AlScTiZn (No. 119) / ML-r²SCAN / heat of formation with spin-orbit effects included -0.33 eV atom⁻¹
Ba6MgZn (No. 139) / ML-r²SCAN / elastic stiffness constant C11 22 GPa
OsTi (No. 12) / ML-r²SCAN / elastic stiffness constant C33 428 GPa
Cl20Cs6Ni3V (No. 11) / ML-r2SCAN+U shifted to the HSE06 gap / n_c(589 nm) 1.82
Al2W3O12 (Pbcn), Cl on O's site, in the growth that favours it most / ML-r2SCAN with HSE06 band edges (remark: further charges may be stable) / energy of formation for net charge 0 with the electron chemical potential at the VBM 2.28 eV
HfMo2Zn2 (No. 127) / ML-r²SCAN / maximum integrated spin magnetization within an atomic sphere 0.29 Bohr magnetons
FGe2S4 (No. 14) / ML-r2SCAN+rVV10 / ΔE(VB1–VB2) 0.001 eV
film of orthorhombic NdScO3 (001) on orthorhombic PtO2 (010), coincidence cell 3 / ML-r2SCAN+rVV10 / interface dipole barrier -2.86 eV
Be2Cd5O7 (No. 5), 300 K / ML-r²SCAN / thermal-conductivity-weighted median phonon lifetime 17.2 ps
NiTaZr2 (No. 71) / ML-r²SCAN / D(E_F) 0.96 per eV per atom
CsFrO (No. 139), point defect V_Fr, in the growth environment that most promotes this defect / ML-r2SCAN+rVV10 with HSE06 band edges (remark: further charges may be stable) / energy of formation for net charge 0 with the electron chemical potential at the VBM 1.15 eV
FeLaS4Zn (No. 74) / ML-r²SCAN / largest atomic magnetic moment 3.71 Bohr magnetons
Cd2Ge6Ho4Pd3Zr (No. 12) / ML-r²SCAN / (ρλ)_max (worst transport axis) 54 ×10⁻¹⁶ Ω m²
Ag2Ga3Ti (No. 12) / ML-r²SCAN / reflectance at 450 nm 60.0 %
LiH31C14N8O15 (No. 115) / ML-r2SCAN+rVV10 shifted to the HSE06 gap / refractive index n (λ = 589 nm) 1.64
MgNiOS (No. 143) / ML-r2SCAN+U shifted to the HSE06 gap / refractive index at 589 nm (E ⊥ c) 2.45
AgBa2P3 (No. 69) / ML-r2SCAN+rVV10 / N(E_F) including spin-orbit coupling 0.345 per eV per atom
Ba5Bi7RbSe2Te14 (No. 164) / ML-HSE / predicted direct band gap 1.07 eV
AgAsCuSe4 (No. 12) / ML-r2SCAN+rVV10 / A_U 3.4
AuNi5S (No. 123) / ML-r²SCAN / reflectance at 633 nm 60.0 %
Sc2S3 (P2/m) / ML-r2SCAN+rVV10 / volume per atom 21.0 Å3/atom
Au9Ga7Rh3Ru3Y2 (No. 36) / ML-r²SCAN / optical dielectric constant (imaginary part, 633 nm) 21.0
AlBPd6Sc2 (No. 166) / ML-r²SCAN / volume per atom 15.9 Å3/atom
Mn2Se3 (No. 167) / ML-r2SCAN+rVV10 / spin polarization at the Fermi level 99 %
ScLaZn2 (Fm-3m) / ML-r²SCAN (remark: probably metallic, and in good metals electrons carry most of the heat) / minimum lattice thermal conductivity 0.614 W m⁻¹ K⁻¹
C10H8Cl4O6Pb (C2/c), N on O's site / ML-DD-RSH-CAM (remark: further charges may be stable) / transition level ε(0/-) measured down from the CBM 3.24 eV
Cr5O16P4 (No. 2) / ML-HSE / below-gap reflectance 0.075
BaSrCa2Al3C5 (C2/m) / ML-r²SCAN / reflectance at 450 nm 25.6 %
As2DyK3S8 (No. 15) / ML-r2SCAN+rVV10 and r2SCAN / wavenumber of the most intense infrared band 401 cm-1
B4NbV (No. 71) / ML-r²SCAN / Fermi velocity v_F (rms) 5.67 ×10⁵ m/s
Ba2S4Sn (No. 11) / ML-r2SCAN+rVV10 / predicted band gap with SOC 2.50 eV
Cs2Pb2Pr2Se11Zn2 (No. 1) / ML-r2SCAN+rVV10 (remark: 4f levels left out) / predicted direct band gap deformation potential ∂E_g,dir/∂ln V 1.41 eV